Surrogate-model predictions for possibly hypothetical materials (not simulated directly)

With an ML model of the bands' velocities (r2SCAN, with PBEsol's spin-orbit correction), we obtain for L21 AlZrNi₂ a Drude plasma frequency calculated with r2SCAN of 4.3 eV.
Calculations on a film of crystalline Pb₃HfN₄ on Al₂O₃, with 7 interfacial O atoms per nm² with ML-DFT-r2SCAN (remark: a learned potential made the glass; this method failed a lab check) yield an eWF of 5.1 eV.
Calculations on CoAl (110)/O-terminated PdCoO₂ (0001) (delafossite structure) with ML-r2SCAN+rVV10 (remark: this method failed a lab check) yield a reversible work per unit area to separate the interface into two free surfaces of 3.5 J/m2.
With ML-r2SCAN+U, we obtain for rhombohedral Fe₂Ta₉Sc₃Se₃O₃₉ (R3̄, No. 148) a shear modulus μ of 80 GPa.